Estimates, from a fitted model

For each compound: ML-estimated ΔH_f [eV atom⁻¹]; ML-estimated elastic modulus [GPa]; ML-estimated room-temperature thermal conductivity [W/(m K)]; ML-estimated highest phonon frequency [meV]
N2ZnZr: -1.17 230 7.4 86
Cu2Si: -0.06 140 71 42
F4Li2Pd: -2.51 69 2.72 71
Cl6GeRb2: -1.66 17 0.91 43
ClCo: -0.71 38 3.85 36
Cr3In5O10S2: -1.89 170 3.12 80
AlF2 (P42/mnm, #136): -3.20 58 5.9 79
Au3S4: -0.02 37 2.18 51
RbLiCl2 (Pnma): -2.19 24 1.13 37
Rb3Ga2: -0.13 10 5.2 20
Cs2Se: -1.32 15 0.78 13
GeW3 (Pm-3n, #223): 0.00 370 32.6 32
AsCl4: -0.69 13 1.10 56
Na2O10W3: -2.23 80 2.91 120
AlF5Zn (C2/c, #15): -3.34 110 4.05 87
ORh: -0.70 160 34.1 57
Cs2NaCl3: -2.24 23 0.63 23
BrCd2H3: -0.18 26 1.42 180
Fe3In2: 0.00 110 9.4 32
Al3BNa6O9: -2.68 90 2.46 130
Hg3Mg10Se13: -1.16 43 1.74 39
Cr2Cu: 0.12 200 21.5 38
Rh2Y5: -0.59 46 1.06 22
Ca2EuGeSi6: -0.47 110 7.6 53
O4PrSb: -2.65 160 4.51 91
Al1.11Ga0.89O3 (R-3c, #167): -2.93 360 12.4 94
Cl2Gd: -2.37 41 1.98 30
PTi5: -0.57 190 3.93 52
F7La6: -3.01 90 20.3 34
Ir4PdTe2Zr2: -0.73 150 5.5 30
Cl3Co: -0.87 35 1.89 47
Co2HfSb: -0.51 200 16.2 27